AgNpSe₆Te₂ in P3̄1c by ML-r2SCAN+rVV10 -> transverse acoustic velocity 1.4 km s⁻¹